Ni (111) on top of MoSi-terminated Mo₅Si₃ (110)
functional: ML-r2SCAN+rVV10
remark: this method failed a lab check
work of separation: 4.5 J/m²

junction between Al₀.₁₈₇₅Ga₀.₈₁₂₅As₀.₂₅Sb₀.₇₅ and Al₀.₉₃₇₅In₀.₀₆₂₅Sb, (001) orientation, at the in-plane lattice constant of In₀.₈₇₅Al₀.₁₂₅As
functional: ML-HSE06 + spin-orbit coupling
remark: this method failed a lab check
electron barrier from the first layer into the second: 0.4 eV

Se-Ge-S glass (30 at.% Ge and 14 at.% S, balance Se)
functional: an ML model of a learned potential
density: 3.6 g/cm³

OsPd12Ir12Cu7 in Pm-3m
functional: ML-revTPSS
formation energy: 0.1 eV per atom

Ce₇Fe₂Te₁₄O₄₁ in C2/c
functional: ML-r2SCAN+U
mean electron effective mass: 38 electron masses

hafnium titanium germanide Hf₂TiGe₂ in P4/mbm
functional: ML-r²SCAN
plasma frequency: 2.4 eV

Sr3Y3Sc3Zn13Si12 in Cmmm
functional: ML-r²SCAN
formation energy: -0.5 eV per atom

calcium gallate in P2₁/m
functional: ML-r2SCAN+rVV10
shear modulus: 77 GPa

I4/mmm Ba2ZnN2(110) on Pmmm KAuO2(010)
functional: ML-r2SCAN+rVV10 with HSE06 band edges
valence offset (film less substrate): 1.5 eV

Rb2LiAlSb2 in Ibam
functional: ML-r2SCAN+rVV10
mean electron effective mass: 0.6 electron masses

La4InTe2Se in P2/m
functional: ML-r2SCAN+rVV10
formation energy: -1.6 eV per atom

CsKAl₆O₄N₄ in C222
functional: ML-r²SCAN
static dielectric constant: 9

Ba₂Si₂AsP₃ in C222₁
functional: ML-r²SCAN
mean linear thermal expansion at 300 K: 12 ppm/K

cubic CaS (100)/trigonal CaZn₂As₂ (10-11) heterointerface
functional: ML-r2SCAN+rVV10 with HSE06 band edges
valence offset (film less substrate): -2.2 eV

SrVSi₂O₆ in C2/c
functional: ML-r2SCAN+U and HSE06
static dielectric constant: 8

Rb₂PSe₄ in C2/m, neutral Se monovacancy (V_Se), Se-rich conditions
functional: ML-r²SCAN
formation energy: 0.5 eV

Ti-Mo-Zn compound Ti₃MoZn in Cmcm
functional: ML-r²SCAN
bulk modulus: 138 GPa

(0001)-oriented titania surface in R-3m
functional: ML-r2SCAN+D4
ionization potential: 8.9 eV

francium magnesium vanadium fluoride FrMgVF₆ in Imma
functional: ML-r2SCAN+U+rVV10
shear modulus: 33 GPa

NaLa3Ge3AsN9 in P-1
functional: ML-r2SCAN+rVV10
shear modulus: 64 GPa

lanthanum palladium copper silicide La₂Pd₄CuSi₃ in P-4m2
functional: ML-r²SCAN
plasma frequency: 4.1 eV

Pb₅O₂(PO₄)₂ in P-1
functional: ML-r²SCAN
mean electron effective mass: 0.8 electron masses

calcium manganese oxide Ca₂Mn₃O₈ in C2/m, (110) surface, from the bulk band edges
functional: ML-HSE06
ionization potential: 6.8 eV

CaNdZr2Sn2Te6 in P42/n
functional: ML-r²SCAN
bulk modulus: 53 GPa

Li8Sb2P2Se2S7 in P-1
functional: ML-HSE06
estimated band gap: 2.7 eV

a-Si₀.₈Sc₀.₂O₁.₁₆N₀.₅/SiGe insulator-semiconductor interface
functional: ML-r2SCAN with hybrid band edges
remark: a learned potential made the glass; this method failed a lab check
electron barrier: 2.7 eV

Ra2U2Te7 in Fd-3m
functional: ML-r²SCAN
shear modulus: 13 GPa

Ni-Mn-La compound Ni₂MnLa in Fm-3m, (110) surface
functional: ML-r²SCAN
adsorption energy of NH3 by r2SCAN: -0.7 eV

cesium mercury tungsten oxide Cs₂HgW₃O₁₂ in C2/m
functional: ML-r²SCAN
hole mass: 2.8 m_e

Y2Ti3Mo5O24 in P1, (01-1) surface, from the bulk band edges
functional: ML-HSE06
ionization potential: 9.1 eV

Co-Bi compound CoBi₃ in P2₁/c
functional: ML-r2SCAN+rVV10
plasma frequency: 2.9 eV

amorphous Lu0.7Dy0.3O1.5 on 4H-SiC
functional: ML-r2SCAN with hybrid band edges
remark: a learned potential made the glass; this method failed a lab check; 4f levels left out
electron barrier: -0.1 eV